ZnIn2O4 in Fd-3m, Sn on In's site; ML-HSE06 (remark: further charges may be stable); donor level (1+/0) above E_v: 2.92 eV
orthorhombic inverse perovskite Ca3SiO in Pnma, O-on-Si antisite (O_Si); ML-HSE06 (remark: further charges may be stable); donor level (1+/0) above E_v: 0.34 eV